crystal; method; result
Pnma YF3(010) on F-43m CuCl(110); ML-r2SCAN+rVV10 with HSE06 band edges; VBO (YF3 − CuCl) -5.01 eV
P42/nmc HfO2(001) on Fd-3m Ge(110); ML-r2SCAN+rVV10 with HSE06 band edges; VBO (HfO2 − Ge) -4.61 eV
Pnnm RuP2(010) on R-3m NaN3(01-12); ML-r2SCAN+rVV10 with HSE06 band edges; VBO (RuP2 − NaN3) 1.49 eV
ZnF2 (110) deposited on ZnO (0001)A; ML-r2SCAN+rVV10 with HSE06 band edges; VBO (ZnF2 − ZnO) -1.85 eV
BaF2 (110) deposited on TiNb3O6 (10-11); ML-r2SCAN+rVV10 with HSE06 band edges; VBO (BaF2 − TiNb3O6) -5.01 eV
SrS (100) deposited on SnO2 (101); ML-r2SCAN+rVV10 with HSE06 band edges; VBO (SrS − SnO2) 1.67 eV
Sr2GeSe4 (010) deposited on AlSb (110); ML-r2SCAN+rVV10 with HSE06 band edges; VBO (Sr2GeSe4 − AlSb) -1.34 eV
Fm-3m KBr(100) on P2/c ScTaO4(110); ML-r2SCAN+rVV10 with HSE06 band edges; VBO (KBr − ScTaO4) 0.85 eV